Machine-learning estimates, not calculations

Within estimated HSE06, a pair made of Al on the Hf site and a native O interstitial (Al_Hf–O_i) in monoclinic HfO2 (No. 14) (remark: shallow levels aren't counted) is found to have a (1-/0) CTL above the VBM of 1.48 eV.